Output of a DFT surrogate for real and hypothetical materials (not first-principles results)

ML-r2SCAN+rVV10 gives SrSn₂Se₄ in I222 a bulk modulus B of 28 GPa.

ML-DFT-r2SCAN gives Hg2GeTe4 in I-4 a bulk modulus B of 28 GPa.

ML-DFT-r2SCAN predicts that Fe₁₃Ag₃ in P4/mcc has a bulk modulus B of 150 GPa.

ML-DFT-r2SCAN predicts that Ca₄Al₆WO₁₆ in I-4 has a bulk modulus B of 83 GPa.

ML-DFT-r2SCAN gives MgY₃C₄ in Immm a bulk modulus B of 116 GPa.

ML-DFT-r2SCAN gives Ba3Mg6Nb5Ni in P4/mmm a bulk modulus B of 40 GPa.

ML-r2SCAN+rVV10 predicts that Zn2HfGeO6 in R3 has a bulk modulus B of 210 GPa.

ML-DFT-r2SCAN predicts that LaMgGa in P-6m2 has a bulk modulus B of 51 GPa.

ML-r2SCAN+rVV10 predicts that Nd₄Cd₁₅S₂₁ in P31m has a bulk modulus B of 62 GPa.

ML-DFT-r2SCAN predicts that LaRu₂PN in Cmcm has a bulk modulus B of 195 GPa.

ML-DFT-r2SCAN predicts that LaMgPd₂ in Fm-3m has a bulk modulus B of 80 GPa.

ML-r2SCAN+rVV10 gives Sr₂MgHgSn₂ in P3m1 a bulk modulus B of 41 GPa.

ML-r2SCAN+rVV10 predicts that Ba₂SnS₄ in Ama2 has a bulk modulus B of 34 GPa.

ML-DFT-r2SCAN predicts that Eu₁₀GdY₄Cu₁₅O₃₅ in Pmmm has a bulk modulus B of 149 GPa.

ML-DFT-r2SCAN predicts that V₉B₃Ru₂Rh₄ in R3m has a bulk modulus B of 253 GPa.

ML-r2SCAN+rVV10 gives C₁₅H₁₄BrNO₃ in P-1 a bulk modulus B of 13 GPa.